Estimated by a model fitted to DFT

| crystal | symmetry | system | method | remark | (−/2−) thermodynamic transition level above the valence band edge [eV] |
|---|---|---|---|---|---|
| beta-Ga2O3 | C2/m | Cu on Ga's site next to Li on Ga's site | ML-estimated DFT-HSE06 | shallow levels aren't counted | 1.9 |